Q: What does ML-r2SCAN+U give for Na2FeScO4 in #74?
A: The shear modulus is 78 GPa.

Task: estimate the ML-r2SCAN result for Ca4Bi8P3S3O4 in P3m1.
Answer: shear modulus 18.2 GPa

Q: What does ML-HSE06 + spin-orbit coupling give for the interface of ZnO with In0.125Al0.25Ga0.625N on a (0001) GaN substrate (remark: this method failed a lab check)?
A: The conduction-band edge of In0.125Al0.25Ga0.625N above that of ZnO is 0.28 eV.

Q: What does ML-r2SCAN with HSE06's shift give for amorphous Zr0.69Ga0.31O0.85N0.67 (remark: a learned potential made the glass; this method failed a lab check)?
A: The predicted optical gap E_opt from Tauc extrapolation is 3.18 eV.

Q: What does ML-HSE06 give for a substitutional N impurity at the O site in zinc metasilicate (ZnSiO3) in #15 (remark: further charges may be stable)?
A: The donor level (1+/0) above Ev is 0.88 eV.

Q: What does ML-r2SCAN with HSE06 band edges give for Se vacancy in SrSe2 in Pa-3 (in the growth that favours it most) (remark: further charges may be stable)?
A: The formation energy (EF = Eg/2) is 0.96 eV.

Q: What does ML-r2SCAN+rVV10 give for RbNaThCl6 in #163?
A: The electron band mass is 40 mₑ.

Task: estimate the ML-r2SCAN+rVV10 with HSE06 band edges result for the V(110)–rutile-structured SiO2(100) interface.
Answer: barrier height ΦBn 3.04 eV

Task: estimate the ML-r2SCAN result for a Zr3Sn2Te8(10-1) slab in #12.
Answer: valence band maximum below the vacuum level 4.98 eV

Q: What does ML-r2SCAN with HSE06 band edges give for a Sn-site vacancy in ZnSnIn2N4 in #82 (growth conditions giving the lowest defect formation energy) (remark: further charges may be stable)?
A: The formation energy (EF = Eg/2) is 3.73 eV.

Task: estimate the ML-r2SCAN result for CsZnAsS3 in #11.
Answer: formation enthalpy -0.80 eV per atom

Task: estimate the ML-r2SCAN result for crystalline Ti3HfN4 on amorphous ZrO2 with 2 O/nm² between them (remark: a learned potential made the glass; this method failed a lab check).
Answer: effective metal work function 3.95 eV

Q: What does ML-r2SCAN+rVV10 with HSE06 band edges give for the Cu3NbS4(110)/orthorhombic BaTiO3(010) interface?
A: The valence-band edge of Cu3NbS4 above that of BaTiO3 is 2.09 eV.

Q: What does ML-DD-r2SCANH with spin-orbit coupling give for ordered ZnTe0.2Se0.8 in #119?
A: The predicted energy gap is 2.24 eV.

Q: What does ML-r2SCAN give for an AlTa electrode on a-SiO2 (remark: a learned potential made the glass; this method failed a lab check)?
A: The effective metal work function is 4.01 eV.

Q: What does ML-r2SCAN with hybrid band edges give for an a-GeBaO3/GaN gate stack (remark: a learned potential made the glass; this method failed a lab check)?
A: The conduction band offset (barrier for electrons) is 1.40 eV.

Q: What does ML-r2SCAN+rVV10 with HSE06 band edges give for a Mo3Si(110) contact to tetragonal ZrO2(001) (remark: this method failed a lab check)?
A: The barrier height ΦBn is 1.24 eV.

Task: estimate the ML-r2SCAN result for Ca7Cr4O19 in C2/m.
Answer: valence-band hole effective mass 9.2 mₑ

Q: What does ML-r2SCAN with HSE06's shift give for amorphous Si30Se70 (remark: a learned potential made the glass; this method failed a lab check)?
A: The predicted optical gap E_opt from Tauc extrapolation is 2.43 eV.

Task: estimate the ML-r2SCAN result for amorphous La68Si32 oxynitride with 16% N (remark: a learned potential made the glass).
Answer: predicted band gap including tail states 3.32 eV

Task: estimate the ML-r2SCAN+rVV10 with HSE06 band edges result for a Co2AlSi2(11-20) contact to AlN(11-20), fit 3 (remark: this method failed a lab check).
Answer: barrier height ΦBn 2.62 eV

Task: estimate the ML-HSE06 result for the Tl self-interstitial in Tl2MgF4 in #139 (remark: further charges may be stable).
Answer: acceptor level (0/1-) above Ev 3.85 eV

Task: estimate the ML-r2SCAN+rVV10 with HSE06 band edges result for Fm-3m PbSe(111) on C2/m Y2Si2O7(110).
Answer: valence-band edge of PbSe above that of Y2Si2O7 3.56 eV

Q: What does ML-r2SCAN give for the (111) surface of RbAuSe3 in P21/c?
A: The valence band maximum below the vacuum level is 4.72 eV.